# Estimates from a network trained on simulations for known or invented materials

[ML-r²SCAN] zinc oxide (0001̄) with a palladium hydride overlayer: interface energy = 0.47 J/m²
[ML-r²SCAN] zinc sulfide (001) with a titanium silicon carbide overlayer: interface energy = -1.56 J/m²
[ML-r²SCAN] NbIr on AlN(000-1): interface energy = 2.19 J/m²
[ML-r²SCAN] silicon(100) with a Ni₂Ga₃ overlayer, with Pt segregated at the interface: interface energy = 0.61 J/m²
[ML-r²SCAN] O-terminated diamond(100) with a pentavanadium trisilicide overlayer: interface energy = -2.49 J/m²
[ML-r²SCAN] c-BN(001) with a rhodium silicide overlayer: interface energy = 4.24 J/m²
[ML-r²SCAN] boron phosphide (110) with a trinickel silicide overlayer: interface energy = 1.74 J/m²
[ML-r²SCAN] AlGaSb₂(001) with a MoNi₃ overlayer: interface energy = 0.51 J/m²
[ML-r²SCAN] zinc oxide (101̄0) with a lead overlayer: interface energy = 0.81 J/m²
[ML-r²SCAN] silicon(100) with a chromium monosilicide overlayer: interface energy = 1.77 J/m²
[ML-r²SCAN] 3C-SiC(100) with a LaCu₂ overlayer: interface energy = 1.31 J/m²
[ML-r²SCAN] Er5Ga3 on CdTe(001): interface energy = -0.97 J/m²
[ML-r²SCAN] aluminum nitride (101̄0) with a Ti₅Ge₃ overlayer: interface energy = 2.14 J/m²
[ML-r²SCAN] gallium antimonide (110) with a zirconium carbide overlayer: interface energy = 0.55 J/m²
[ML-r²SCAN] zinc oxide (101̄0) with a Sc₃In overlayer: interface energy = -6.30 J/m²
[ML-r²SCAN] gallium phosphide (100) with a ditantalum silicide overlayer: interface energy = 1.16 J/m²
[ML-r²SCAN] aluminum nitride (0001) with a PdCoO₂ overlayer: interface energy = -3.84 J/m²
[ML-r²SCAN] silicon(111) with a LaPt₅ overlayer: interface energy = -0.90 J/m²
[ML-r²SCAN] silicon(110) with a ZrNi overlayer: interface energy = -0.32 J/m²
[ML-r²SCAN] c-BN(001) with a cobalt monosilicide overlayer: interface energy = 4.41 J/m²
[ML-r²SCAN] RhSn2 on Si(111): interface energy = 0.47 J/m²
[ML-r²SCAN] indium phosphide (110) with a VPd₃ overlayer: interface energy = -0.02 J/m²
[ML-r²SCAN] InAlP₂(110) with a zirconium digermanide overlayer: interface energy = 0.43 J/m²
[ML-r²SCAN] zinc selenide (001) with a zirconium diboride overlayer: interface energy = 0.95 J/m²
[ML-r²SCAN] YIn3 on CdS(000-1): interface energy = -0.84 J/m²
[ML-r²SCAN] silicon(110) with a tungsten diboride overlayer, with Zr segregated at the interface: interface energy = 0.87 J/m²
[ML-r²SCAN] AlGaN₂(0001) with a VNi₃ overlayer: interface energy = 2.01 J/m²
[ML-r²SCAN] silicon(111) with a ZrCu₅ overlayer, with Pt segregated at the interface: interface energy = -0.17 J/m²
[ML-r²SCAN] zinc sulfide (110) with an Ag₃In overlayer: interface energy = 0.66 J/m²
[ML-r²SCAN] In₂AsP(110) with a potassium overlayer: interface energy = -0.40 J/m²
[ML-r²SCAN] CdZnTe₂(001) with a Rh₂Ge overlayer: interface energy = 0.95 J/m²
[ML-r²SCAN] 4H-SiC(0001̄) with a Pd₃Sn overlayer: interface energy = 0.99 J/m²